Machine-learning estimates, not calculations

Formula  Method  Work of separation [J/m²]
R3̄m GeSb₂Te₄ (0001) on top of P6₃mc ZnS (101̄0) [4H polytype]  estimated r²SCAN+rVV10  0.26